Surrogate-model predictions

Compound	Theory	Remark	Work of separation [J/m²]
SrNb₄O₆(001)/t-HfO₂(001) interface	surrogate r²SCAN+rVV10	this method failed a lab check: work of separation	1.45
BaS(100)/BeO(112̄0) interface	surrogate r²SCAN+rVV10	-	0.59
Sc₃InN(110)/KLaO₂(0001) interface	surrogate r²SCAN+rVV10	this method failed a lab check: work of separation	0.47
Pm-3n Nb3Au(100) on P63mc ZnO(10-10)	surrogate r²SCAN+rVV10	this method failed a lab check: work of separation	2.91
ScAl₃(111)/ThP(100) interface	surrogate r²SCAN+rVV10	-	1.53
Pnma TiSi(001) on P63/mmc C(0001)	surrogate r²SCAN+rVV10	-	0.52
I4/mmm In(001) on P4/mmm FePd(101)	surrogate r²SCAN+rVV10	-	2.33
Pb(100)/NbP(103) interface	surrogate r²SCAN+rVV10	-	1.2
C2/c Pd5B2(201) on Fm-3m SrCl2(111)	surrogate r²SCAN+rVV10	this method failed a lab check: work of separation	0.63
PtSn₂(111)/Zr₅Si₃(0001) interface	surrogate r²SCAN+rVV10	-	2.95
Mo₂B(101)/Re(101̄0) interface	surrogate r²SCAN+rVV10	-	5.98
P3121 IrGe4(10-10) on Cmc21 MoP2(010)	surrogate r²SCAN+rVV10	-	1.6
Be(0001)/GaP(111)A interface	surrogate r²SCAN+rVV10	this method failed a lab check: work of separation	1.39
Al(111)/TiN(110) stack	surrogate r²SCAN+rVV10	this method has passed no lab check, and failed one on pairs that react	2.82
α-W(100)/BeAl₂O₄(010) interface	surrogate r²SCAN+rVV10	this method failed a lab check: work of separation	1.99
P63/mmc AgAlO2(10-10) on I-4 ZnGa2Te4(100)	surrogate r²SCAN+rVV10	-	0.54
WP₂(111)/Pt(111) interface	surrogate r²SCAN+rVV10	-	3.56
Fd-3m NdMg2(100) on Fm-3m InTe(100)	surrogate r²SCAN+rVV10	-	1.78
Ti(0001)/Mo₅Si₃(101) stack	surrogate r²SCAN+rVV10	this method has passed no lab check, and failed one on pairs that react	4.87
Cu₂CdSiSe₄(110)/Bi₂O₂Se(112) interface	surrogate r²SCAN+rVV10	-	0.49
Pm-3n W(110) on P21/m TaSe3(001)	surrogate r²SCAN+rVV10	-	2.76
ZrB₁₂(100)/Nb₃Sn(100) interface	surrogate r²SCAN+rVV10	-	5.01
Ru(0001)/TaN-ended Ta₂N(112̄1) stack	surrogate r²SCAN+rVV10	this method has passed no lab check, and failed one on pairs that react	5.06
Os(0001) on MoO2(100) (tugarinovite structure)	surrogate r²SCAN+rVV10	this method has passed no lab check, and failed one on pairs that react	2.13